Surrogate-model predictions

| formula | case | theory | complex binding energy (positive if bound) for Mo_Hf^4- + K_i^+ → (Mo_Hf-K_i)^3- [eV] |
|---|---|---|---|
| ferroelectric orthorhombic HfO2 | complex formed by substitutional molybdenum on the hafnium site and the potassium interstitial | estimated hybrid DFT (HSE06) | 1.55 |